Estimates for ideal, clean interfaces

[ML-predicted r²SCAN+rVV10] scandium trialuminide (100)/AlInAs₂(100) [zincblende (110)] interface (remark: this method failed a lab check: work of separation): W_sep = 1.4 J/m2
[ML-predicted r²SCAN+rVV10] calcium cyanamide (011̄2)/strontium oxide (100) interface: W_sep = 0.8 J/m2
[ML-predicted r²SCAN+rVV10] NdZn(100)/β-W(110) interface: W_sep = 3.7 J/m2
[ML-predicted r²SCAN+rVV10] zinc metavanadate (001)/sodium antimonide (101̄0) interface: W_sep = 0.9 J/m2
[ML-predicted r²SCAN+rVV10] LiPb(101̄1)/Nb₃Se₄(112̄0) interface: W_sep = 0.9 J/m2
[ML-predicted r²SCAN+rVV10] Pa-3 CuS2(100) on Pm-3m LuMg(100): W_sep = 5.6 J/m2
[ML-predicted r²SCAN+rVV10] LaMg₂(111)/lanthanum oxyselenide (0001) interface (remark: this method failed a lab check: work of separation): W_sep = 0.9 J/m2
[ML-predicted r²SCAN+rVV10] ruthenium(0001) coating on Ti-terminated titanium aluminum carbide 312 (0001) (remark: this method has passed no lab check, and failed one on pairs that react): W_sep = 5.5 J/m2
[ML-predicted r²SCAN+rVV10] Cmcm BaPd(010) on F-43m BeS(110) (remark: this method failed a lab check: work of separation): W_sep = 0.5 J/m2
[ML-predicted r²SCAN+rVV10] barium stannate (110)/zinc selenide (100) interface: W_sep = 0.9 J/m2
[ML-predicted r²SCAN+rVV10] Nb₃Te(110)/CsAuCl₃(112) interface (remark: this method failed a lab check: work of separation): W_sep = 2.6 J/m2
[ML-predicted r²SCAN+rVV10] Ti₅Al₂C₃(0001)/boron phosphide (111)B interface (remark: this method failed a lab check: work of separation): W_sep = 4 J/m2
[ML-predicted r²SCAN+rVV10] C2/m TiO(20-1) on C2/m CuAl(001): W_sep = 2.9 J/m2
[ML-predicted r²SCAN+rVV10] sodium hydride (100)/strontium manganite (100) interface: W_sep = 1.5 J/m2
[ML-predicted r²SCAN+rVV10] silver(001) coating on WSi-terminated pentatungsten trisilicide (110) (remark: this method has passed no lab check, and failed one on pairs that react): W_sep = 2.8 J/m2
[ML-predicted r²SCAN+rVV10] LaRu₂(110)/zirconium monosilicide (010) interface: W_sep = 3.5 J/m2
[ML-predicted r²SCAN+rVV10] thorium(111)/magnesium(101̄0) interface: W_sep = 1.8 J/m2
[ML-predicted r²SCAN+rVV10] dimolybdenum carbide (101)/PdGa(111) interface: W_sep = 3.6 J/m2
[ML-predicted r²SCAN+rVV10] titanium(101̄1)/scandium trialuminide (110) interface: W_sep = 3.7 J/m2
[ML-predicted r²SCAN+rVV10] P42/nmc Nb4O5(100) on I-42d CuAlSe2(110) (remark: this method failed a lab check: work of separation): W_sep = 1.8 J/m2
[ML-predicted r²SCAN+rVV10] tin monoxide (001)/copper zinc germanium selenide (001) interface: W_sep = 0.6 J/m2
[ML-predicted r²SCAN+rVV10] Fm-3m Au(111) on Fm-3m K2SiF6(110) (remark: this method failed a lab check: work of separation): W_sep = 0.3 J/m2
[ML-predicted r²SCAN+rVV10] P63/mmc Ti3SiC2(0001) on I-42d ZnCN2(110) (remark: this method failed a lab check: work of separation): W_sep = 2.3 J/m2
[ML-predicted r²SCAN+rVV10] P4/nmm TaMoN(001) on P-4m2 InGaSb2(100) [zincblende (110)] (remark: this method failed a lab check: work of separation): W_sep = 0.9 J/m2